Br8 Sr1 Tl6 (No. 148) | ML-r2SCAN + spin-orbit coupling | valence-band spin-splitting energy 0.00 meV
SrCrO4 (C2/m) | ML-r2SCAN + spin-orbit coupling | valence-band spin-splitting energy 0.00 meV
Al2 Cr1 N4 (No. 62) | ML-r2SCAN + spin-orbit coupling | valence-band spin-splitting energy 0.00 meV
Ag1 Ga2 Ir1 Mg2 Ti2 (No. 1) | ML-r2SCAN + spin-orbit coupling | valence-band spin-splitting energy 7.39 meV